Surrogate-model predictions

Q: What does surrogate HSE06 give for the Ge_Zr-Ta_Zr complex in HfZrO4 [Pc] (an ordered alloy)?
A: The binding energy (positive if they attract) (Ge_Zr(0) + Ta_Zr(+1) → Ge_Zr–Ta_Zr(+1)) is 0.22 eV.

Q: What does ML-predicted r2SCAN give for interstitial Mo carrying total charge +3 in SiC [P63mc] (4H)?
A: The rate-limiting migration barrier is 2.93 eV.

Task: estimate the ML-estimated HSE06 hybrid DFT result for a pair made of Ge at the Zr position and vanadium at an interstitial site in monoclinic O2Zr [P21/c, monoclinic].
Answer: binding energy of the complex (neutral pair from neutral constituents, > 0 is attractive) 1.66 eV

Q: What does ML-estimated HSE06 give for a single Na atom replacing Ti paired with one Fe atom in an interstitial position at nearest-neighbour distance in anatase TiO2 [I41/amd]?
A: The defect-pair binding energy for Na_Ti(-1) + Fe_i(+3) → Na_Ti–Fe_i(+2) is 0.82 eV.

Q: What does surrogate HSE06 give for substitutional Be on the Hf sublattice next to Br substituting for O in monoclinic HfO2 [P21/c] (remark: shallow levels aren't counted)?
A: The transition level above valence band (+3/+1) is 0.9 eV.

Task: estimate the estimated r2SCAN result for Br migration by the interstitial mechanism in SnO2 [P42/mnm] (rutile, charge -1).
Answer: migration barrier 0.49 eV

Task: estimate the estimated HSE06 result for a V_N vacancy next to an extra, interstitial Na atom in wurtzite GaN.
Answer: binding energy (positive if they attract) (v_N(-1) + Na_i(+1) → v_N–Na_i(0)) 1.22 eV

Q: What does ML-predicted HSE06 hybrid DFT give for rhenium incorporated on the gallium sublattice paired with an interstitial vanadium atom in zinc-blende gallium arsenide [F-43m, no. 216] (remark: shallow levels aren't counted)?
A: The (0/-) thermodynamic transition level above the valence band edge is 1.2 eV.

Q: What does ML-HSE06 give for the V_Al defect immediately neighbouring an extra Mn atom between lattice sites in theta-Al2O3 [C2/m]?
A: The binding energy in the neutral charge state is 9.04 eV.

Q: What does estimated HSE06 give for Pt at a Si site paired with a N interstitial in Si-I?
A: The binding energy (positive if they attract) (Fermi level at the conduction band's bottom) is 1.34 eV.

Task: estimate the surrogate HSE06 result for Sr on the Be site beside substitutional B on the Be sublattice in wurtzite BeO.
Answer: binding energy of the pair in charge state +1 0.55 eV

Q: What does estimated HSE06 give for a complex of a Fe_Al substitution and Se at a N site in wurtzite AlN [P63mc]?
A: The binding energy (positive if they attract) (Fe_Al(-1) + Se_N(+1) → Fe_Al–Se_N(0)) is 1.23 eV.

Q: What does estimated HSE06 give for the Al_Ge-As_O pair in quartz-type GeO2 (remark: shallow levels aren't counted)?
A: The energy of the +1/0 transition above the valence band top is 2.48 eV.

Task: estimate the ML-predicted HSE06 result for the +1 state of mobile interstitial W in hafnon, HfSiO4.
Answer: kinetic barrier to long-range diffusion 1.24 eV

Task: estimate the estimated HSE06 result for a complex of Br at an O site and a Nb_Ga substitution in β-Ga2O3 [C2/m].
Answer: binding energy (positive if they attract) (Br_O(+1) + Nb_Ga(+1) → Br_O–Nb_Ga(+2)) -0.55 eV

Task: estimate the ML-HSE06 result for Ti on interstitial sites with charge +1 in ZrSiO4 (zircon-type).
Answer: migration enthalpy 0.68 eV

Q: What does ML-predicted HSE06 give for Li on Sn's site next to interstitial F in romarchite (SnO)?
A: The binding energy of the pair in charge state -1 is 0.58 eV.

Task: estimate the estimated HSE06 result for a palladium atom occupying a germanium site paired with a nitrogen atom at an interstitial site in zinc-blende SiGe [F-43m] (an ordered alloy).
Answer: binding energy of the complex formed via Pd_Ge(0) + N_i(0) → Pd_Ge–N_i(0) 0.98 eV

Task: estimate the ML-estimated HSE06 result for Y in place of one Cu atom paired with a Mn atom at an interstitial site in Cu2O [Pn-3m].
Answer: Fermi-level-dependent binding energy at the valence band's top -1.68 eV

Q: What does ML-predicted HSE06 give for one Si atom in place of a host Y atom and an interstitial Co atom side by side in cubic Y2O3 [Ia-3]?
A: The complex binding energy for total charge +3 is 0.41 eV.

Q: What does surrogate r2SCAN give for Ge migration by the interstitial mechanism in BN [F-43m] (zinc-blende, charge 0)?
A: The migration barrier is 1.75 eV.

Q: What does ML-HSE06 give for Cl on O's site next to interstitial Li in wurtzite ZnO?
A: The binding energy with the Fermi level at the conduction band's bottom is -0.43 eV.